ML estimates for materials that may not exist (not calculations):

ML-r2SCAN+rVV10 with HSE06 band edges predicts that 1L-HfS2 supported on titanium ditelluride (remark: this method failed a lab check) has an electron barrier of 0.29 eV.

ML-r2SCAN+rVV10 with HSE06 band edges gives 1L-BiOBr supported on Ta2Se (remark: this method failed a lab check) an electron barrier of -0.41 eV.

ML-r2SCAN+rVV10 with HSE06 band edges gives 1L-GaTe supported on lead(110) (remark: this method failed a lab check) an electron barrier of 0.43 eV.

ML-r2SCAN+rVV10 with HSE06 band edges predicts that monolayer h-BN on IrTe2 (remark: this method failed a lab check) has an electron barrier of 3.79 eV.

ML-r2SCAN+rVV10 with HSE06 band edges gives monolayer SnS2 on Bi(01-12) (remark: this method failed a lab check) an electron barrier of 0.22 eV.

ML-r2SCAN+rVV10 with HSE06 band edges gives 1L-PdS2 supported on iridium ditelluride (remark: this method failed a lab check) an electron barrier of 0.95 eV.

ML-r2SCAN+rVV10 with HSE06 band edges gives monolayer HfS2 on NbC(100) (remark: this method failed a lab check) an electron barrier of 0.25 eV.

ML-r2SCAN+rVV10 with HSE06 band edges predicts that 1L-WSSe (Se side down) supported on yttrium(10-10) (remark: this method failed a lab check) has an electron barrier of 0.72 eV.

ML-r2SCAN+rVV10 with HSE06 band edges predicts that monolayer WSSe (S side down) on PdTe2 (remark: this method failed a lab check) has an electron barrier of 0.77 eV.

ML-r2SCAN+rVV10 with HSE06 band edges gives 1L-HfS2 supported on osmium(10-10) (remark: this method failed a lab check) an electron barrier of 0.56 eV.

ML-r2SCAN+rVV10 with HSE06 band edges predicts that 1L-MoSe2 supported on zirconium silicon telluride (remark: this method failed a lab check) has an electron barrier of 1.16 eV.

ML-r2SCAN+rVV10 with HSE06 band edges predicts that 1L-antimonene supported on HfSiS (remark: this method failed a lab check) has an electron barrier of 1.22 eV.